Task: estimate the ML-r²SCAN result for La5In4Ir2Ru3Pt6 in #194.
Answer: shear modulus μ 44.6 GPa